Estimates for ideal, clean interfaces

Task: estimate the ML-estimated r²SCAN+rVV10 result for Ni(111) on a B-ended aluminium diboride-type NbB2(0001) substrate (remark: this method has passed no lab check, and failed one on pairs that react).
Answer: interfacial cleavage energy 4.73 J/m²

Q: What does ML-estimated r²SCAN+rVV10 give for MgO2H2(0001) [P-3m1] covered by LaZn5(10-10) [P6/mmm] (remark: this method failed a lab check: work of separation)?
A: The work of separation (WoS) is 0.82 J/m².